Surrogate-model predictions

crystal & symmetry & system & theory & pair binding energy (> 0 is attractive) for (Mo_Hf–V_Hf)^7- formed from Mo_Hf^3- + V_Hf^4- [eV] \\
\hline
HfO2 & Pca21 & Mo on Hf's site next to a vacancy of Hf & estimated HSE06 & -1.37 \\